ML-r2SCAN+rVV10 gives amorphous Zn72Hf23Si5 oxide (remark: a learned potential made the glass) a tensile modulus of 101 GPa.